Learned estimates of DFT results for materials that may not exist:

Mn2Zn4Fe7 (space group Cm) / ML-DFT-r2SCAN / resistivity ρ at 300 K: 25.5 uOhm cm
Ni2Cu (space group P4/nmm), (201) surface / ML-DFT-r2SCAN / surface energy γ: 2.02 J m-2
Ni2V4MoO15 (space group C2/m) / ML-DFT-r2SCAN / formation energy per atom: -2.17 eV/atom
Y2PtO4 (space group Cmce), temperature: 300 K / ML-DFT-r2SCAN / isotopically pure lattice thermal conductivity: 10.9 W/(m·K)
InGeSe3 (space group R-3), neutral In vacancy, In-rich / ML-DFT-r2SCAN / defect formation enthalpy ΔHf: 3.95 eV
InSbTe (space group R-3m), (10-11) slab / ML-r2SCAN+rVV10 / surface energy γ: 0.49 J m-2
K4PbO4 (space group P-1), interstitial oxygen (O_i), Δμ at the growth limit of lowest defect ΔHf / ML-r2SCAN with HSE06 band edges (remark: further charges may be stable) / formation energy for EF in the middle of the band gap: 1.40 eV
Fe3Pd12Pt (space group P4/mmm) / ML-DFT-r2SCAN / plasma energy: 4.97 eV
HgZn2Te3 (space group Imm2) / ML-DFT-r2SCAN / K0: 46.4 GPa
CdBr2(0001) (P63mc) [4H polytype] on a Si(100) (Fd-3m) substrate / ML-r2SCAN+rVV10 with HSE06 band edges / valence-band offset (film minus the substrate): -2.84 eV
Ca2AlTlTe2Se9 (space group P3m1), temperature: 300 K / ML-r2SCAN+rVV10 / isotopically pure lattice thermal conductivity: 0.81 W/(m·K)
Al(111) deposited on α-cristobalite-type SiO2(001) / ML-r2SCAN+rVV10 with HSE06 band edges / φBn: 2.81 eV
KNb3O8 (potassium triniobate) (space group Ibam), (011) slab, from the bulk band edges / ML-DFT-r2SCAN / ionisation energy: 7.13 eV
Hf5Si3O16 (space group C2), (001) surface / ML-DFT-r2SCAN / surface energy γ: 1.32 J m-2
CaBi2ZrS6 (space group P21/c), interstitial bismuth (Bi_i) / ML-DFT-HSE06 (remark: further charges may be stable) / (+/0) donor level above the valence band: 1.98 eV
TaAl3 in contact with β-Ga2O3(100) / ML-r2SCAN with HSE06 band edges (remark: this method failed a lab check) / φBn: -0.03 eV
Ba2C3 (space group I-43d) / ML-DFT-r2SCAN / shear modulus: 21.7 GPa
KTa3Nb3TlP3S6 (space group P3m1) / ML-DFT-r2SCAN / K0: 56 GPa
Ca2ZnMoO6 (space group P21/c) / ML-DFT-r2SCAN / high-frequency dielectric constant ε∞ (r2SCAN): 5.06
a-GeAsTeSe (atomic ratio Ge:As:Te:Se = 18:28:6:48) / ML-r2SCAN+D3 (remark: a learned potential made the glass) / predicted electronic band gap ignoring tail states: 1.54 eV
Ba7SrAc2Pd6O24 (space group P4/mmm) / ML-DFT-r2SCAN / K0: 123 GPa
KLiTe2 (space group C2), K_i diffusion, ion charge: 1, path: the easiest / ML-HSE06 on a learned potential's paths / activation barrier for hopping: 0.08 eV
Hf2N2Se (space group P63/mmc), indium substitutional on nitrogen (In_N), Δμ at the growth limit of lowest defect ΔHf / ML-r2SCAN with HSE06 band edges (remark: further charges may be stable) / formation energy for EF in the middle of the band gap: 4.67 eV
Sc5Ge2S2 (space group Cmce) / ML-DFT-r2SCAN / predicted bandgap energy: 0.00 eV
NaSn2N3 (space group Cmc21), nitrogen vacancy (V_N) / ML-DD-RSH-CAM (remark: further charges may be stable) / (0/−) acceptor level above the valence band: 2.30 eV
SmTiO2N (space group Pc), (010) slab / ML-DFT-r2SCAN (remark: 4f levels left out) / ionisation energy: 5.60 eV
Tl2CaO2 (space group P-1), (001) slab / ML-r2SCAN+rVV10 / surface energy γ: 0.21 J m-2
MgMnSn (space group F-43m), Mg_Sn + Sn_Mg antisite pair, charge: 0 / ML-DFT-r2SCAN / defect formation energy E_form of a closely spaced antisite pair: 1.64 eV
Fe2TaAl (space group I4/mmm), (114) slab, from the bulk band edges / ML-DFT-r2SCAN / ionisation energy: 4.61 eV
Sr2W3O8 (space group Cm) / ML-r2SCAN+U / hole effective mass: 3.8 m₀
P63/mmc Ti(0001) on Pm-3m YbIn(110) / ML-r2SCAN+rVV10 (remark: this method failed a lab check) / work of separation: 2.79 J m-2
AgZn2InTe4 (space group I-42m), In and Zn on each other's sites, charge: 0 / ML-r2SCAN+rVV10 / defect formation energy E_form of a closely spaced antisite pair: 0.13 eV